ML estimates for possibly hypothetical materials

[ML-DFT-r2SCAN] MnCoSb (P4/nmm): shear modulus = 53 GPa